Approximate values from a learned model for real and hypothetical materials:

[ML-r2SCAN+rVV10 with HSE06 band edges] P4mm PbTiO3(100) on F-43m BN(110): valence band discontinuity ΔEv (positive if higher in the film) = 0.00 eV
[ML-r2SCAN+rVV10 with HSE06 band edges] I-42m Cu2CdGeTe4(001) on Ia-3 In2O3(100): valence band discontinuity ΔEv (positive if higher in the film) = 2.51 eV
[ML-r2SCAN+rVV10 with HSE06 band edges] Fd-3m ZnGa2O4(111) on Pnma LaScO3(001), fit 2: valence band discontinuity ΔEv (positive if higher in the film) = -0.46 eV
[ML-r2SCAN+rVV10 with HSE06 band edges] Cs2P3(100) (Fmmm)/strontium metaantimonate (10-12) (P-31m) interface: valence band discontinuity ΔEv (positive if higher in the film) = 4.12 eV
[ML-r2SCAN+rVV10 with HSE06 band edges] P42/nmc ZrO2(001) on P41212 TeO2(110): valence band discontinuity ΔEv (positive if higher in the film) = -1.50 eV
[ML-r2SCAN+rVV10 with HSE06 band edges] R-3m SrCN2(01-12) on I4/mmm Na2HgO2(110): valence band discontinuity ΔEv (positive if higher in the film) = 0.86 eV
[ML-r2SCAN+rVV10 with HSE06 band edges] bismuth oxyfluoride (001) (P4/nmm)/copper niobium sulfide (100) (P-43m) interface: valence band discontinuity ΔEv (positive if higher in the film) = -2.22 eV
[ML-r2SCAN+rVV10 with HSE06 band edges] calcium orthogermanate (101) (Pnma)/yttrium indium oxide (10-10) (P6_3cm) interface: valence band discontinuity ΔEv (positive if higher in the film) = -0.48 eV